These calculated values have been blurred a little, so none is exact

crystal, space group, system, theory, migration barrier (in all three dimensions) [eV]
Sc2O3, Ia-3, "interstitial W diffusion, bixbyite, charge +2, unpaired electrons: 2", approximate r2SCAN, 2.72